## VScO4 (I41/a), zirconium incorporated on the scandium sublattice
ML-r2SCAN with HSE06 band edges results
remark: further charges may be stable
donor level (+/0) above E_v: 3.14 eV

## Zn3Mn10Na2F29(150) surface (C222), from the bulk band edges
ML-HSE06 results
ionisation energy: 6.87 eV

## Cu2CSe3 (P-1), carbon interstitial migration, path: the easiest
ML-r2SCAN on a learned potential's paths results
E_mig: 0.76 eV

## ScLiCs2As2 (P-4m2), temperature: 300
ML-r2SCAN+rVV10 results
average lattice thermal conductivity κ_L at room temperature without isotope scattering (Boltzmann transport equation, r2SCAN): 1.91 W/mK

## TiMgBi2O6 (Pc)
ML-r2SCAN0 results
remark: without LO-TO splitting
maximum zone-center phonon frequency (no LO-TO splitting): 755 1/cm

## C24H20BCs (I-42m)
ML-r2SCAN+rVV10 results
predicted band gap: 4.14 eV

## RhK3O (Pm-3m)
ML-r2SCAN+rVV10 results
shear modulus μ: 13.8 GPa

## LaSr2Ge (P4mm)
ML-r2SCAN results
ħω_p: 1.60 eV

## La0.5Y0.5Al0.5Sc0.5O3/lead titanate heterojunction, pseudomorphic on K0.5Ag0.5TaO3(001)
an ML model of a dielectric-dependent hybrid+SOC results
remark: this method failed a lab check
valence band offset E_v(La0.5Y0.5Al0.5Sc0.5O3) − E_v(PbTiO3): -1.22 eV

## crystalline W3Cr on amorphous ZrO2 with 2 O/nm² between them
ML-r2SCAN results
remark: a learned potential made the glass
ideal work of separation with unrelaxed surfaces: 3.15 J/m^2

## Li6SiW3Se13 (Pca21)
ML-HSE06 results
predicted band gap: 1.97 eV

## Hg0.5Mg0.5S0.5625Se0.4375/AlAsSb (93.75% Sb) heterojunction, pseudomorphic on InP(001)
ML-HSE06+SOC results
remark: this method failed a lab check
valence band offset E_v(Hg0.5Mg0.5S0.5625Se0.4375) − E_v(AlAs0.0625Sb0.9375): -1.54 eV

## C22H18 (P-1)
ML-TASK results
predicted band gap: 3.31 eV

## YB3O6 (Ibam), Be on B's site, in the growth that favours it most
ML-r2SCAN with HSE06 band edges results
remark: further charges may be stable
formation energy ΔE_f with the Fermi level at the center of the bandgap: -0.49 eV

## Ba8H16PdPt3 (Pna21)
ML-r2SCAN+rVV10 results
effective mass of a hole (m*_h): 2.42 m₀

## GaBiGe7O18 (P-1), fluorine incorporated on the oxygen sublattice
ML-r2SCAN with HSE06 band edges results
remark: further charges may be stable
donor level (+/0) above E_v: 2.21 eV